Estimates, from a fitted model

Columns: ML-estimated fundamental gap [eV]; ML-estimated shear modulus [GPa]; ML-estimated Debye temperature [K]
Rb$_{0.8}$K$_{1.2}$P$_3$ = 1.42, 10, 230
AgAl$_{0.21}$In$_{0.79}$Te$_2$ = 1.21, 15, 160
PbAsS$_3$ (R-3) = 1.83, 15, 180
BO$_{17}$P$_4$V$_3$ = 2.61, 43, 520
Sn$_3$WO$_{5.96}$Te$_{0.04}$ = 2.40, 16, 210
DyAgO$_2$ = 3.51, 34, 270
Ce$_4$GaSbS$_{8.9}$Se$_{0.1}$ = 2.00, 27, 270
MnGeF$_6$ = 5.82, 24, 330
Eu$_2$CaGe$_2$S$_6$O = 2.27, 23, 260
BaH$_8$C$_4$N$_2$O$_4$ = 4.43, 12, 310
Ba$_4$Sc$_2$Pt$_3$W$_2$O$_{19}$ = 2.33, 52, 340
TlCa$_3$Sb$_2$I$_3$ = 1.37, 13, 160
KSc$_5$BaO$_9$ = 4.97, 64, 530
CsPbBr2.35Cl0.65 = 2.47, 7.6, 130
BaMnS$_2$ = 2.57, 23, 250
Cs$_{0.96}$Rb$_{0.04}$Br$_2$F = 2.81, 5.2, 120
Na2Rb0.2Li0.8AlH6 = 4.29, 24, 530
Yb$_2$Te$_2$O$_7$ = 3.52, 43, 320
Cr$_{0.3}$Ga$_{0.7}$CuO$_2$ = 2.73, 61, 450
CuSCO = 2.94, 13, 250
CsPbBr$_{1.7}$Cl$_{1.3}$ = 2.56, 7.9, 130
CrSeI = 1.08, 16, 190
ZnAs2S4 = 2.19, 13, 210
K$_{0.3}$Rb$_{0.7}$F = 10.08, 14, 250